Estimated by a model fitted to DFT

{"compound": "P-62m Pt2Ge(10-10) on Fm-3m ZrN(100)", "method": "ML-predicted r²SCAN+rVV10", "interfacial work of separation [J m⁻²]": 2.64}
{"compound": "orthorhombic CrB (021) on orthorhombic Ca2Ge (100)", "method": "ML-predicted r²SCAN+rVV10", "remark": "this method failed a lab check: work of separation", "interfacial work of separation [J m⁻²]": 2.16}